Machine-learning estimates, not calculations

| Formula | Method | Remark | Work of separation W_sep [J/m2] |
|---|---|---|---|
| VTc(100) with a BiTi8O7(010) overlayer | ML-r2SCAN+rVV10 | - | 3.66 |
| TbNiSb(110) with a tetragonal ZrO2(100) overlayer | ML-r2SCAN+rVV10 | - | 1.61 |
| LaSn3(100) with an Ag(111) overlayer | ML-r2SCAN+rVV10 | - | 1.55 |
| YB-terminated YB2(11−21) (aluminium diboride type)–Ru(0001) interface | ML-r2SCAN+rVV10 | this method has passed no lab check, and failed one on pairs that react | 4.39 |
| P63/mmc Ti3SiC2(0001) on Fd-3m LaRu2(110) | ML-r2SCAN+rVV10 | - | 4.95 |
| BaSnO3(100) with a CuFeO2(01-12) overlayer | ML-r2SCAN+rVV10 | - | 1.84 |
| Im-3m K(110) on F-43m SiC(110) | ML-r2SCAN+rVV10 | this method failed a lab check: work of separation | 1.05 |
| ThOSe(001) with a ZrN(100) overlayer | ML-r2SCAN+rVV10 | this method failed a lab check: work of separation | 1.02 |
| SrMoO4(112) (scheelite type)–Fe(110) interface | ML-r2SCAN+rVV10 | this method failed a lab check: a work of adhesion's change between two substrates | 1.2 |
| Hf2Ge(112) with a Co2Si(001) overlayer | ML-r2SCAN+rVV10 | - | 3.85 |
| Cr2O3(0001) with a NbIr(101) overlayer | ML-r2SCAN+rVV10 | this method failed a lab check: work of separation | 3.03 |
| TaN(10-11) (P-6m2) with a Ni2Si(100) overlayer | ML-r2SCAN+rVV10 | - | 4.46 |
| P63/mmc Ti2AlN(0001) on R-3m HgIn(01-12) | ML-r2SCAN+rVV10 | - | 3.18 |
| CaCl2(010) with a Pt2Ge3(100) overlayer | ML-r2SCAN+rVV10 | this method failed a lab check: work of separation | 0.56 |
| VRh3(100) with a LaCd(110) overlayer | ML-r2SCAN+rVV10 | - | 3.51 |
| HfSiO4(100) (zircon type)–Rh(001) interface | ML-r2SCAN+rVV10 | this method failed a lab check: a work of adhesion's change between two substrates | 1.25 |